A fitted model's guesses for materials that may not exist.

ML-r²SCAN gives silver magnesium aluminum telluride (AgMgAlTe$_3$) (#8) a r2SCAN electronic dielectric constant of 6.67.

ML-r²SCAN predicts that a neutral Sb vacancy defect (VSb) in scandium titanium antimonide (Sc$_6$Ti$_2$Sb$_{11}$) (#65) (Sb-rich growth conditions) has an E$_{form}$ of 0.65 eV.

ML-r²SCAN predicts that Mn in contact with a-Al$_2$O$_3$, with 4.5 O/nm² at the interface (remark: a learned potential made the glass; this method failed a lab check) has an effective work function of 4.79 eV.

ML-r²SCAN with hybrid band edges predicts that 4H-SiC covered by a-La$_{0.7}$Mg$_{0.3}$O$_{1.35}$ (remark: a learned potential made the glass; this method failed a lab check) has a conduction-band offset ΔE$_c$ (barrier for electrons) of 0.18 eV.

an ML model of the study of adsorption in HSE06+D4 (starting from r²SCAN's structures) predicts that Hf$_4$Zr$_4$ScFeN$_{12}$(100) surface (#111) has an E$_{ads}$(H) from HSE06+D4 of -1.02 eV.

ML-r²SCAN+rVV10 predicts that orthorhombic WP$_2$ (010) grown on cubic TiTc (110) (remark: this method failed a lab check) has an ideal work of separation (W$_{sep}$) of 3.60 J/m2.

ML-HSE06+SOC predicts that Ga$_3$SiGe$_2$Te$_9$ (#2) has an effective mass of holes of 1.03 mₑ.

ML-HSE06+SOC predicts that InAlAs (In fraction 0.5625)/GaAs (substrate: InP(110)) (remark: this method failed a lab check) has a ΔE$_v$ (In$_{0.5625}$Al$_{0.4375}$As relative to GaAs) of -0.35 eV.

ML-HSE predicts that a Ta-on-Na antisite (TaNa) in sodium tantalum oxide (Na$_3$TaO$_4$) (#15) (remark: further charges may be stable) has a (+1/0) level relative to the valence band maximum of 5.00 eV.

ML-r²SCAN gives intermetallic LaIrGa$_5$ (#10) a bulk modulus of 93 GPa.

ML-r²SCAN with HSE06 band edges gives Mg at the In position (MgIn) in indium gallium oxide (InGaO$_3$) (#194) (growth conditions giving the lowest defect formation energy) (remark: further charges may be stable) a formation energy (E$_F$ = E$_g$/2) of 1.53 eV.

ML-r²SCAN gives a dilute Pd solute in Ru (P63/mmc) a solution energy relative to the elemental solute of 0.72 eV.